Values estimated by a neural network

glassy (In2O3)0.379(ZnO)0.552(WO3)0.069 by ML-r2SCAN with HSE06's shift (remark: a learned potential made the glass; this method failed a lab check) => n at 633 nm 2.137
glassy (ZnO)0.596(SnO2)0.281(Ga2O3)0.124 by ML-r2SCAN with HSE06's shift (remark: a learned potential made the glass; this method failed a lab check) => n at 633 nm 2.022
amorphous Ba52La48 oxide by ML-r2SCAN with HSE06's shift (remark: a learned potential made the glass; this method failed a lab check) => n at 633 nm 2.007
glassy (SiO2)0.726(Nb2O5)0.274 by ML-r2SCAN with HSE06's shift (remark: a learned potential made the glass; this method failed a lab check) => n at 633 nm 1.739